{"compound": "Ce3CuLaS7", "space_group": "P63", "method": "ML-r2SCAN", "predicted dE_g^dir/d ln V [eV]": 0.71}